Machine-learning estimates, not calculations

When a complex of In in place of one Ga atom and a Mo atom occupying a Ga site in wurtzite GaN is calculated with ML-predicted HSE06, the complex binding energy for total charge +3 is -0.04 eV.
We ran estimated HSE06 on a complex of Mg on the Ga site and a Re_Ga substitution in β-Ga2O3 and found that its binding energy evaluated at the conduction band's bottom is 0.06 eV.
We ran ML-predicted HSE06 on Be on the Ge site beside an As atom occupying an O site in alpha-quartz GeO2 and found that its binding energy of the pair in charge state 0 is 3.71 eV.
We ran estimated HSE06 on substitutional O on the In site adjacent to a single Ca atom replacing In in bixbyite In2O3 (remark: shallow levels aren't counted) and found that its +1/0 level relative to the VBM is 1.2 eV.
We ran surrogate HSE06 on the first-neighbour pair formed by the Sc-on-Hf substitution and Y occupying one Zr site in Hf0.5Zr0.5O2 in hafnia's polar orthorhombic form, with Hf and Zr in alternate (001) planes and found that its complex binding energy, Sc_Hf(0) + Y_Zr(0) → Sc_Hf–Y_Zr(0) is 0.87 eV.
When an extra, interstitial N atom beside As at a N site in wurtzite AlN [P63mc] is calculated with ML-predicted HSE06, the binding energy of the pair in charge state +1 is 0.78 eV.
We ran ML-estimated r2SCAN on F migration by the interstitial mechanism in SiO2 [P3221] (α-quartz, charge +1) and found that its energy barrier for diffusion (excluding formation) is 1.14 eV.
When a Pd_Si substitution next to a manganese atom at an interstitial site in 4H-SiC is calculated with ML-predicted HSE06 (remark: shallow levels aren't counted), the ε(-1/-2) measured down from the conduction band edge is 0.07 eV.
We ran estimated HSE06 on B on Hf's site next to interstitial H in monoclinic HfO2 (remark: shallow levels aren't counted) and found that its ε(+1/0) − E_V is 0.64 eV.
When a single C atom replacing Si paired with Ta at a site normally held by Si at nearest-neighbour distance in zinc-blende SiGe [F-43m] (an ordered alloy) is calculated with estimated HSE06 (remark: shallow levels aren't counted), the transition level above valence band (0/-1) is 1.04 eV.
We ran surrogate HSE06 on the 1NN complex of Ga on the Ti sublattice with Ta at a site normally held by Ti in rutile (TiO2) (remark: shallow levels aren't counted) and found that its charge transition level (+1/0) below the conduction band minimum is 3.09 eV.
When the nearest-neighbour pair of Ag at a site normally held by Ga and a single Zn atom replacing Ga in zinc-blende GaAs [F-43m] is calculated with ML-predicted HSE06, the binding energy (Fermi level at the conduction band's bottom) is -0.58 eV.
We ran ML-estimated HSE06 on O on the S site paired with a Ti_W substitution in 2H-WS2 [P63/mmc] (remark: shallow levels aren't counted) and found that its ε(0/-1) − E_V is 0.2 eV.
We ran ML-estimated r2SCAN on Pd(i) with charge +1 in BN [F-43m] (zinc-blende) and found that its activation energy for migration is 1.06 eV.
We ran estimated HSE06 on the Mn interstitial directly beside one Nb atom in place of a host Zr atom in monoclinic ZrO2 [P21/c] and found that its binding energy (positive if they attract) (Nb_Zr(+1) + Mn_i(+2) → Nb_Zr–Mn_i(+3)) is -0.21 eV.
We ran estimated HSE06 on interstitial Be paired with an extra, interstitial Cu atom in α-Al2O3 (remark: shallow levels aren't counted) and found that its +5/+4 charge-state transition energy above the VBM is 0.27 eV.
We ran estimated HSE06 on substitutional vanadium next to substitutional chlorine in diamond cubic elemental silicon (remark: shallow levels aren't counted) and found that its transition level above valence band (+2/+1) is 0.66 eV.
When a nearest-neighbor pair of a Na atom at an interstitial site and N on the O site in InGaZnO4 [P2/m] (an ordered alloy) is calculated with ML-estimated HSE06, the binding energy (attraction positive) for N_O(0) + Na_i(+1) → N_O–Na_i(+1) is -0.04 eV.
When interstitial Sb atoms with charge -1 in ZrSiO4 (zircon-type) is calculated with ML-HSE06, the migration enthalpy is 0.54 eV.
When a complex of B replacing a Ce atom and an extra, interstitial Cl atom in cubic CeO2 is calculated with ML-HSE06 (remark: shallow levels aren't counted), the +2/+1 charge-state transition energy above the VBM is 0.92 eV.
When interstitial Mn atoms with charge +3 in LaAlO3 [R-3c] (rhombohedral) is calculated with ML-r2SCAN, the diffusion barrier is 1.56 eV.
When interstitial Be next to interstitial H in MgO [Fm-3m] is calculated with surrogate HSE06, the neutral binding energy is 2.51 eV.
We ran surrogate HSE06 on Ge at a site normally held by La directly beside a single Co interstitial in hexagonal La2O3 and found that its binding energy (positive if they attract) (Fermi level at mid-gap) is 0.62 eV.
When Zn_Si–V_Si pair in TiSi2 (C54) is calculated with ML-estimated r2SCAN, the migration barrier is 1.01 eV.